Machine-learning estimates, not calculations

Formula, Functional, Remark, Ideal work of separation [J/m²]
Cu(001) on Sc2Si2O7(110) (thortveitite structure), estimated r2SCAN+rVV10, this method failed a lab check: a work of adhesion's change between two substrates, 0.81
film of titanium disilicide (111) [Fddd] on tantalum nitride (10-10) [P-62m], estimated r2SCAN+rVV10, -, 3.11
film of C15 YNi2 (110) on hexagonal holmium (10-11), estimated r2SCAN+rVV10, -, 3.27
film of hexagonal rhenium (0001) on cubic ruthenium aluminide (110), estimated r2SCAN+rVV10, -, 5.33
film of tetragonal pentamolybdenum trisilicide (110) on rhombohedral RbHoSe2 (10-11), estimated r2SCAN+rVV10, this method failed a lab check: work of separation, 1.34
R-3m Y2C(0001) on P63/mmc Er(0001), estimated r2SCAN+rVV10, -, 2.19
film of cubic tin telluride (111) on rhombohedral NaHoS2 (0001), estimated r2SCAN+rVV10, -, 0.63
film of tetragonal pentamolybdenum trisilicide (100) on cubic rhodium silicide (100), estimated r2SCAN+rVV10, -, 4.06
film of antifluorite magnesium silicide (110) on cubic potassium bromide (110), estimated r2SCAN+rVV10, -, 0.57
yttrium (0001) bonded to lithium niobate (11−20), estimated r2SCAN+rVV10, this method failed a lab check: a work of adhesion's change between two substrates, 2.51
film of cubic iridium (110) on orthorhombic indium(I) iodide (010), estimated r2SCAN+rVV10, this method failed a lab check: work of separation, 1.76
film of monoclinic Nb2Se (100) on fcc actinium (111), estimated r2SCAN+rVV10, -, 1.88